# Predictions of a model fitted to DFT for possibly hypothetical materials (not simulated directly)

[ML-r2SCAN+rVV10] Nb(110)/BaWO4(001) (scheelite type) interface (remark: this method failed a lab check): reversible work per unit area to separate the interface into two free surfaces = 1.4 J/m²
[ML-r2SCAN+rVV10 with HSE06 band edges] ML HfSe2/Hf(0001) interface (remark: this method failed a lab check): n-SBH = 0.2 eV
[ML-r2SCAN+rVV10] high-temperature BaSiO3(001)/SiC(110) [F-43m] stack (remark: this method failed a lab check): work per unit area to separate the interface into two free surfaces = 1.4 J/m²
[ML-HSE06 with spin-orbit coupling] monoclinic ZnAl2Se2S2 (C2, no. 5): estimated electronic band gap = 3.5 eV